Estimated by a model fitted to DFT

Crystal; Theory; Remark; W_sep [J/m²]
I41md TaAs(001) on P63mc CdSe(10-10); ML-r2SCAN+rVV10; this method failed a lab check: work of separation; 1.3
CaMg2Bi2(0001) (P-3m1)/LiH(100) (Fm-3m) interface; ML-r2SCAN+rVV10; -; 0.47
Pd2Si(10-10) (P-62m)/CdS(10-10) (P6_3mc) interface; ML-r2SCAN+rVV10; this method failed a lab check: work of separation; 1.11
R-3c InF3(10-11) on P-3m1 MgBr2(0001); ML-r2SCAN+rVV10; -; 0.2
YVO4(110)–In(101) interface; ML-r2SCAN+rVV10; this method failed a lab check: a work of adhesion's change between two substrates; 0.45
TaC(100) (Fm-3m)/Pd13Te3(100) (Fd-3m) interface; ML-r2SCAN+rVV10; -; 2.89
CaTi2O4(001) (Cmcm)/V5Si3(100) (I4/mcm) interface; ML-r2SCAN+rVV10; -; 2.47
Ta-terminated Ta2AlC(0001)–La(001) interface; ML-r2SCAN+rVV10; this method has passed no lab check, and failed one on pairs that react; 2.9
P4/mmm SrNb4O6(001) on P63mc CuI(10-10); ML-r2SCAN+rVV10; this method failed a lab check: work of separation; 0.76
P2O5(100) (Pnma)/CaIr2P2(10-10) (P3_221) interface; ML-r2SCAN+rVV10; -; 0.62
PrOI(001) (P4/nmm)/Cu3NbSe4(100) (P-43m) interface; ML-r2SCAN+rVV10; -; 0.44
Fd-3m LiZn(111) on F-43m BeSe(110); ML-r2SCAN+rVV10; this method failed a lab check: work of separation; 0.65
P63/mmc WSe2(0001) on P3121 GaAsO4(0001); ML-r2SCAN+rVV10; -; 0.39
Mo2N(001) (I4_1/amd)/RuO2(110) (P4_2/mnm) interface; ML-r2SCAN+rVV10; -; 2.94
Pbam Y4C5(110) on P-62m Pd2Ge(10-10); ML-r2SCAN+rVV10; -; 2.78
LaB6(111)–Al(001) interface; ML-r2SCAN+rVV10; this method has passed no lab check, and failed one on pairs that react; 1.43